Machine-learning estimates, not calculations

{"compound": "R-3m B6O(10-11) on I-4 InPS4(100)", "method": "ML-estimated r2SCAN+rVV10", "interface separation energy [J m-2]": 1.83}